crystal, symmetry, functional, remark, result
CuRuF6, R-3, ML-HSE06 hybrid DFT, -, double refraction 0.084
Be(0001) (P6_3/mmc)/Ga5C3N(0001) (P6_3/mmc) contact, -, ML-r2SCAN+rVV10 with HSE06 band edges, this method failed a lab check, p-type SBH 0.97 eV